Estimates from a network trained on simulations for known or invented materials.

When glassy As₁₄Sb₁₉Se₅₆Si₁₁ is calculated with ML-DFT-HSE06 (remark: a learned potential made the glass), the estimated E_gap (excl. tail states) is 2.23 eV. We ran ML-r²SCAN with HSE06 band edges on the point defect F(O) in monoclinic Sr₂InNbO₆ (#14) (remark: further charges may be stable) and found that its (+1/0) donor level above the valence band is 4.30 eV.